Estimates for ideal, clean interfaces

With ML-r2SCAN+rVV10, we obtain for a film of CsCl-type TiTc(111) on PbFCl-type NdSF(001) (remark: this method failed a lab check: work of separation) a work of separation of 2.14 J/m^2.

Calculations on P4/mmm FePt(101) on Fd-3m NdPt2(110) with ML-r2SCAN+rVV10 yield a work of separation of 3.16 J/m^2.

Calculations on a film of Mn5Si3-type Ti5Si3(10-11) on tetragonal CoPt(100) with ML-r2SCAN+rVV10 yield a work of separation of 4.97 J/m^2.

Calculations on a film of hexagonal Hf3Al3C5(0001) on hexagonal HfB2(11-20) with ML-r2SCAN+rVV10 yield a work of separation of 3.33 J/m^2.

Calculations on Immm K2PtS2(011) on R-3m RbLuO2(10-14) with ML-r2SCAN+rVV10 yield a work of separation of 0.45 J/m^2.

With ML-r2SCAN+rVV10, we obtain for I41md TaAs(103) on Fm-3m Rb2O(111) (remark: this method failed a lab check: work of separation) a work of separation of 0.52 J/m^2.

With ML-r2SCAN+rVV10, we obtain for a film of hexagonal GaN(11-20) on rhombohedral Fe2O3(01-12) a work of separation of 2.84 J/m^2.

With ML-r2SCAN+rVV10, we obtain for a film of cubic TiNiSn(110) on tetragonal Cs2HgO2(001) a work of separation of 0.47 J/m^2.